# Predictions of a model fitted to DFT for real and hypothetical materials (not simulated directly)

- FeAg2Zn8 in C2/m: ML-r²SCAN ρλ product along the best axis 13 ×10⁻¹⁶ Ω m²
- Yb2FeNiPd in Immm: ML-r²SCAN ρλ product along the best axis 17 ×10⁻¹⁶ Ω m²
- ScMnZr in Imma: ML-r²SCAN ρλ product along the best axis 15 ×10⁻¹⁶ Ω m²
- La2Cr2Si2Pt in C2/m: ML-r²SCAN ρλ product along the best axis 29 ×10⁻¹⁶ Ω m²
- Hf3Ti3Yb2 in Immm: ML-r²SCAN ρλ product along the best axis 16 ×10⁻¹⁶ Ω m²
- Ca2Ir4ZnSn3 in P-4m2: ML-r²SCAN ρλ product along the best axis 18 ×10⁻¹⁶ Ω m²
- Ti3RhGa2 in C2/c: ML-r²SCAN ρλ product along the best axis 19 ×10⁻¹⁶ Ω m²
- Sc3Pt4Ga in R-3m: ML-r²SCAN ρλ product along the best axis 11 ×10⁻¹⁶ Ω m²